Approximate values from a learned model for real and hypothetical materials (not simulated directly):

Within ML-r2SCAN+rVV10, quasi-harmonic to first order, RbNbO2 in P63/mmc, #194 is found to have an αV/3 at room temperature (r2SCAN) of 9.5 ppm/°C. Within ML-r²SCAN, CaMg5Pt2 in Immm is found to have an unscreened plasma frequency of 5.35 eV. Within ML-r²SCAN, neutral v_{Se} in Cs3BSe3 in R-3c, #167 (Se-rich limit) is found to have a ΔEf of 3.59 eV. Within ML-r²SCAN, the (010) surface plane of Rb5Li5Mo2Se3O20 in P-1, #2 is found to have a VBM depth below vacuum of 5.40 eV. V_{Mn} in Mn2NF in I41/amd, #141 (growth conditions most conducive to defect formation) was studied in ML-r2SCAN with HSE06 band edges (remark: further charges may be stable), where its defect formation energy E^f for a mid-gap Fermi level equals 1.61 eV. Within ML-r²SCAN, Fe-Co-B-W metallic glass (34 at.% Co, 18 at.% B and 10 at.% W, balance Fe) (remark: a learned potential made the glass) is found to have a formation energy of 0.08 eV/atom. A dilute Zr impurity in molybdenum in Im-3m, #229 was studied in ML-r²SCAN, where its ΔH_sol (elemental solute reference) equals -0.18 eV. Within ML-r²SCAN, Mg2Er on an InGaP2(001) substrate is found to have a specific interface energy γi of -1.35 J/m^2. Within ML-r2SCAN+rVV10 with HSE06 band edges, the tetragonal CuAu(101)/cubic BaO(100) contact (remark: this method failed a lab check) is found to have an n-type Schottky barrier of 1.53 eV. The (100) surface plane of Pd4AsS7 in P21, #4 was studied in ML-r²SCAN, where its electron work function equals 5.44 eV. a-Te-Si-Ti-O (cation ratio Te:Si:Ti = 67:24:9) was studied in ML-r2SCAN+rVV10 (remark: a learned potential made the glass), where its Young's modulus of elasticity equals 51.5 GPa. Within ML-r²SCAN, Y-Ni-Sc metallic glass (40 at.% Ni and 6 at.% Sc, balance Y) (remark: a learned potential made the glass; the modulus is about 15% above a fully relaxed glass's) is found to have a Young's modulus of elasticity of 46.3 GPa. The (101) surface of Zn4Ti3O10 in Pbca (from the bulk band edges) was studied in ML-HSE06, where its VBM depth below vacuum equals 7.51 eV. Within ML-r²SCAN, Fe-P-W-Co metallic glass (6 at.% P, 3 at.% W and 3 at.% Co, balance Fe) (remark: a learned potential made the glass) is found to have a density (d) of 7.99 g/cm3. Ga_{Ge} in Ge7Si25 in P1, #1 was studied in ML-DD-RSH-CAM (remark: further charges may be stable), where its E(0/1-) - E_VBM equals 0.01 eV. Within ML-r2SCAN with HSE06 band edges, Te_{P} in Sr3P14 in P21/c, #14 (remark: further charges may be stable) is found to have an E(1+/0) - E_VBM of 1.68 eV. Within ML-r2SCAN+U, MgMnO3 in P-1, #2 is found to have an electron band mass of 3.7 mₑ. The (111) surface plane of YAlF6 in Fm-3m, #225 (from the bulk band edges) was studied in ML-HSE06, where its VBM depth below vacuum equals 11.64 eV. Within ML-r2SCAN+rVV10, SnGa2 in P21/c, #14 is found to have a modulus of rigidity of 25.7 GPa. Within ML-r2SCAN+rVV10, from the Fermi surface, Cs3Bi3H2Pd in C2/m is found to have an average plasma frequency of 2.56 eV. Er2Si4CN6 in P21/c, #14 was studied in ML-r²SCAN, where its r2SCAN high-frequency relative permittivity equals 5.23. Within ML-HSE06, Dy2(Hf2O4)(HPO3)2·4H2O in P-1, #2 is found to have an electronic contribution to the dielectric constant of 2.86. amorphous Sc0.5Si0.5O1.27N0.32 on GaN was studied in ML-r2SCAN with hybrid band edges (remark: a learned potential made the glass; this method failed a lab check), where its conduction band offset (CBO, barrier for electrons) equals 2.48 eV. amorphous SiO2/HfO2 with an oxide layer of 75% Sr and 25% Y was studied in ML-r²SCAN (remark: a learned potential made the glass; this method failed a lab check; the HfO2 is largely crystalline), where its Vth change equals -1.012 V. Ac4O4Se3 in Amm2 was studied in ML-r²SCAN, where its low-frequency dielectric constant equals 20.2. Within ML-r2SCAN+rVV10, Bi(0001) in contact with ZrO2(001) (tetragonal zirconia type) (remark: this method failed a lab check) is found to have a work of separation of 0.35 J/m^2. Mn3Y2O9 in C2/c, #15 was studied in ML-r2SCAN+U, where its electron band mass equals 0.89 mₑ. Within ML-r2SCAN+rVV10, PdAu2 in C2/m, #12 is found to have an incompressibility of 177 GPa. amorphous Mo65Zn35 oxide was studied in ML-r2SCAN+rVV10 (remark: a learned potential made the glass), where its density (d) equals 5.10 g/cm3. a-AlSiLaON (23.4 at.% Al, 14.4 at.% Si, 1.2 at.% La, 51.9 at.% O and 9.2 at.% N) was studied in ML-r²SCAN (remark: a learned potential made the glass), where its formation energy equals -2.74 eV/atom. KMgScCl6 in P-31c was studied in ML-r2SCAN+rVV10, where its mh equals 7.2 mₑ. The (01-15) surface plane of Ti8W3C4N8 in R-3m, #166 was studied in ML-r²SCAN, where its ΔE_NH3* (r2SCAN) equals -1.36 eV.